Approximate values from a learned model for real and hypothetical materials (not first-principles results):

Calculations on SrZn8Cu2SnAu2 (I4/mmm) with ML-r2SCAN yield a cohesive energy Ec including the spin-orbit interaction of 2.45 eV/atom. Calculations on HY2 (I4/mmm, no. 139) with ML-r2SCAN+rVV10 yield a cohesive energy Ec including the spin-orbit interaction of 4.11 eV/atom. With ML-r2SCAN, we obtain for Cu5Pd4Ti (P-1, no. 2) a cohesive energy Ec including the spin-orbit interaction of 4.32 eV/atom. Calculations on BaGaHSn (R3m, no. 160) with ML-r2SCAN yield a cohesive energy Ec including the spin-orbit interaction of 3.18 eV/atom. Calculations on Bi4Sr2Th (I4/mmm, no. 139) with ML-r2SCAN+rVV10 yield a cohesive energy Ec including the spin-orbit interaction of 3.36 eV/atom. With ML-r2SCAN, we obtain for HfFe3Ir7Ru (P1) a cohesive energy Ec including the spin-orbit interaction of 6.16 eV/atom. Calculations on Sr2MgPt4In3 (P-4m2) with ML-r2SCAN yield a cohesive energy Ec including the spin-orbit interaction of 4.04 eV/atom. With ML-r2SCAN, we obtain for Ti2Pd3Au3 (R32) a cohesive energy Ec including the spin-orbit interaction of 4.56 eV/atom. Calculations on AlCa4Zn3 (R-3m, no. 166) with ML-r2SCAN yield a cohesive energy Ec including the spin-orbit interaction of 2.30 eV/atom. With ML-r2SCAN, we obtain for AcO6TeTl (P-31c, no. 163) a cohesive energy Ec including the spin-orbit interaction of 4.49 eV/atom. With ML-r2SCAN+rVV10, we obtain for GaO3Ru (R-3, no. 148) a cohesive energy Ec including the spin-orbit interaction of 5.07 eV/atom. Calculations on Sc4AgAl (C2/m) with ML-r2SCAN yield a cohesive energy Ec including the spin-orbit interaction of 3.99 eV/atom. With ML-r2SCAN, we obtain for Ga2RhZn4 (Fmmm, no. 69) a cohesive energy Ec including the spin-orbit interaction of 2.61 eV/atom. With ML-r2SCAN+rVV10, we obtain for Ca2Sc2Bi2P (I4/mmm) a cohesive energy Ec including the spin-orbit interaction of 4.05 eV/atom. With ML-r2SCAN, we obtain for CaIr2 (Fd-3m, no. 227) a cohesive energy Ec including the spin-orbit interaction of 5.50 eV/atom. Calculations on IrRh2Y3 (P-3m1, no. 164) with ML-r2SCAN yield a cohesive energy Ec including the spin-orbit interaction of 5.76 eV/atom. Calculations on F2Lu7Zn2 (Imm2, no. 44) with ML-r2SCAN yield a cohesive energy Ec including the spin-orbit interaction of 4.30 eV/atom. With ML-r2SCAN+rVV10, we obtain for F2GeI2O6 (P2_1, no. 4) a cohesive energy Ec including the spin-orbit interaction of 3.37 eV/atom. With ML-r2SCAN, we obtain for Cu2Se2Ti3 (C2/m, no. 12) a cohesive energy Ec including the spin-orbit interaction of 4.41 eV/atom. Calculations on AcLa3OP (P2_1/m, no. 11) with ML-r2SCAN+rVV10 yield a cohesive energy Ec including the spin-orbit interaction of 5.33 eV/atom. Calculations on CaGe2LaRh (C2/m, no. 12) with ML-r2SCAN yield a cohesive energy Ec including the spin-orbit interaction of 4.62 eV/atom. Calculations on AuEu2Sb3 (Pmm2, no. 25) with ML-r2SCAN yield a cohesive energy Ec including the spin-orbit interaction of 3.46 eV/atom. With ML-r2SCAN, we obtain for MgMoRhSi (R3, no. 146) a cohesive energy Ec including the spin-orbit interaction of 4.69 eV/atom. With ML-r2SCAN+rVV10, we obtain for PoSeTe (P2_12_12_1, no. 19) a cohesive energy Ec including the spin-orbit interaction of 2.17 eV/atom. With ML-r2SCAN, we obtain for Ca2GeRh2 (Immm, no. 71) a cohesive energy Ec including the spin-orbit interaction of 4.39 eV/atom. Calculations on B2O12S3 (R-3, no. 148) with ML-r2SCAN yield a cohesive energy Ec including the spin-orbit interaction of 4.86 eV/atom. Calculations on B4HfY (Cmmm, no. 65) with ML-r2SCAN yield a cohesive energy Ec including the spin-orbit interaction of 6.68 eV/atom. With ML-r2SCAN+rVV10, we obtain for CaCl2O2Pb2 (P-62m, no. 189) a cohesive energy Ec including the spin-orbit interaction of 3.96 eV/atom. Calculations on SrAu6Al (P4/mmm) with ML-r2SCAN yield a cohesive energy Ec including the spin-orbit interaction of 3.78 eV/atom. Calculations on BaCu2InSn (P4/nmm, no. 129) with ML-r2SCAN yield a cohesive energy Ec including the spin-orbit interaction of 3.30 eV/atom. Calculations on BaAuScCl3 (C2/m) with ML-r2SCAN+rVV10 yield a cohesive energy Ec including the spin-orbit interaction of 4.45 eV/atom. Calculations on FeO6ScW (P-1, no. 2) with ML-r2SCAN yield a cohesive energy Ec including the spin-orbit interaction of 6.28 eV/atom.